Surrogate-model predictions

* Ba(110) on BaO(110) (rock salt structure): ML-r²SCAN+rVV10 (remark: this method failed a lab check: a work of adhesion's change between two substrates) work of separation (WoS) 0.87 J/m²